These calculated values have been blurred a little, so none is exact.

Result for V_Ca-mediated Si_Ca diffusion in fluorite-type calcium fluoride (neutral), approximate HSE06 level, migration barrier for 3D percolation: 1.7 eV.
The predicted E_mig within the (0 0 1) plane for Zn migration by the interstitial mechanism in YOF (R-3m, rhombohedral, charge 0), using approximate HSE06, is 0.79 eV.
The short answer is that the approximate HSE06 E_mig within the (0 0 1) plane for H interstitial migration in gallium nitride (+1 charge state) is 0.5 eV.
Based on approximate r2SCAN, the E_mig within the (0 0 1) plane for F interstitial migration in bulk 2H-molybdenum disulfide (-1 charge state) (remark: r2SCAN's barrier changed by -0.11 eV from the smaller supercell to the larger, so it may not be converged in the cell's size) is estimated at about 0.98 eV.
With the approximate r2SCAN functional, the energy barrier for migration along [0 0 1] for Si interstitial migration in β-gallium oxide (+4 charge state) (remark: In r2SCAN a form with the displaced host atom further from the guest, or the host further rearranged, lies up to 0.2 eV below the lowest compact form) works out to 1.23 eV.
The approximate r2SCAN prediction for the energy barrier for migration along [1 0 0] of Hf interstitial migration in monoclinic zirconia (+2 charge state) is about 2.4 eV.
Applied to Sn interstitial migration in silicon (neutral) (remark: In r2SCAN a form with the displaced host atom further from the guest, or the host further rearranged, lies up to 0.1 eV below the lowest compact form), approximate r2SCAN gives the migration barrier for 3D percolation as about 1.05 eV.
The short answer is that the approximate HSE06 energy barrier for migration along [0 0 1] for V_Hf-mediated Sn_Hf diffusion in monoclinic hafnium oxide (-4 charge state) is about 2.8 eV.
According to approximate HSE06, the E_mig within the (0 0 1) plane for V_Ga-mediated Sn_Ga diffusion in gallium nitride (-2 charge state) equals about 2.40 eV.
